Estimated by a model fitted to DFT

ML-r2SCAN+rVV10 gives cubic TiW(100) [bcc (100)]/rock-salt MgO(100) (remark: this method failed a lab check: work of separation) an interfacial work of separation of 0.9 J/m^2.